# Output of a DFT surrogate for known or invented materials

[ML-r²SCAN] HfO2 with a crystalline MoV metal gate, interfacial oxygen 4.5 nm⁻² (remark: a learned potential made the glass): unrelaxed W_sep = 2.9 J m-2
[ML-r²SCAN] SiO2 with a crystalline WC metal gate (remark: a learned potential made the glass): unrelaxed W_sep = 0.6 J m-2
[ML-r²SCAN] ZrO2 with an InTc metal gate (remark: a learned potential made the glass): unrelaxed W_sep = 0.5 J m-2
[ML-r²SCAN] Ca3W on amorphous ZrO2 (remark: a learned potential made the glass): unrelaxed W_sep = 3.4 J m-2
[ML-r²SCAN] Ca3Mn on amorphous HfO2 (remark: a learned potential made the glass): unrelaxed W_sep = 2.9 J m-2
[ML-r²SCAN] ZrO2 with an Os3Lu metal gate (remark: a learned potential made the glass): unrelaxed W_sep = 3.6 J m-2
[ML-r²SCAN] PbSi3 on amorphous Al2O3 with 2 O/nm² between them (remark: a learned potential made the glass): unrelaxed W_sep = 1.5 J m-2
[ML-r²SCAN] CoMn on amorphous ZrO2 with 7 O/nm² between them (remark: a learned potential made the glass): unrelaxed W_sep = 2.7 J m-2